{"compound": "Ba2SnVO6", "space_group": "P1", "method": "ML-r2SCAN+U and HSE06", "ionic permittivity": 22.7}
{"compound": "MgMnGe2", "space_group": "Cmcm", "method": "ML-r²SCAN", "least unscreened plasma energy over polarisations [eV]": 2.60}
{"compound": "K2CaH4", "space_group": "I4/mmm", "system": "La replacing Ca (LaCa)", "method": "ML-HSE06", "remark": "further charges may be stable", "transition level below conduction band (+1/0) [eV]": 0.89}
{"compound": "VPd6Au", "space_group": "P-6m2", "method": "ML-r²SCAN", "spin polarisation at Fermi level [%]": 6}